Task: estimate the ML-r²SCAN result for Li4MgB2N4 in Immm.
Answer: heat of formation -0.97 eV/atom

Q: What does ML-r2SCAN+U+rVV10 give for AlV2O4 (211) in Imma, No. 74?
A: The IP is 4.09 eV.

Task: estimate the ML-r²SCAN result for HgMg2Si3As6 in Fdd2, No. 43.
Answer: ε∞ (r2SCAN) 10.4

Q: What does ML-r²SCAN give for Mg8RbNb7O24(O2)4 in P1, No. 1?
A: The shear modulus is 36.5 GPa.

Task: estimate the ML-r²SCAN result for PtPdZn in P2/m, No. 10.
Answer: plasma frequency ωp 6.26 eV

Task: estimate the ML-r²SCAN result for amorphous 53.1HfO2–33.9TeO2–13Al2O3 (mol%) (remark: a learned potential made the glass).
Answer: εs 15.5

Q: What does ML-r2SCAN+U+rVV10 give for RbSiVBr6 in P312?
A: The effective mass of holes is 8.0 m₀.

Task: estimate the ML-r²SCAN result for Ag2Cr3Zr4Si3O24 in P2_1/c, No. 14.
Answer: static relative permittivity 10.7

Q: What does ML-r²SCAN give for glaserite-type K3LuV2O8?
A: The electron effective mass m* is 1.88 m₀.

Task: estimate the ML-r2SCAN+rVV10 result for MgSnS in P2_1/m, No. 11 (remark: without LO-TO splitting).
Answer: maximum zone-center phonon frequency (no LO-TO splitting) 339 cm^-1

Q: What does ML-HSE06 + SOC give for the junction between Hg0.6875Zn0.3125S0.375Te0.625 and In0.25Al0.625Ga0.125P (substrate: InP(001)) (remark: this method failed a lab check)?
A: The conduction-band edge of In0.25Al0.625Ga0.125P above that of Hg0.6875Zn0.3125S0.375Te0.625 is 0.71 eV.

Task: estimate the ML-r2SCAN+rVV10 with HSE06 band edges result for Au(001) on LiGaO2(010) (β-NaFeO2 structure).
Answer: electron injection barrier 2.20 eV

Task: estimate the ML-r²SCAN result for the (11-24) surface of TiZrB4 in P6/mmm.
Answer: vacuum work function 4.00 eV

Task: estimate the ML-r2SCAN+rVV10 result for a-Si0.69Al0.19Sr0.12O0.731N0.703 (remark: a learned potential made the glass).
Answer: volumetric mass density 3.08 g/cm³

Task: estimate the ML-r2SCAN with HSE06 band edges result for Ni_i in pyrochlore-type La2Zr2O7 (in the growth limit that most favours this defect) (remark: further charges may be stable).
Answer: energy of defect formation with the Fermi level at the gap centre 1.87 eV

Task: estimate the ML-r²SCAN result for neutral V_Se in In2TeSe2 in R3m, No. 160 (Se-rich growth conditions).
Answer: formation energy 1.84 eV